# Output of a DFT surrogate for real and hypothetical materials (not simulated directly)

When an O substitutional on P (O$_{\mathrm{P}}$) in SrP$_{3}$ [C2/m, No. 12] (at the defect's most favorable μ limit) is calculated with ML-r2SCAN with HSE06 band edges (remark: further charges may be stable), the formation energy with Fermi level in mid gap is 2.28 eV.
When anticotunnite Mg$_{2}$Ge is calculated with ML-r2SCAN, the estimated band gap is 0.00 eV.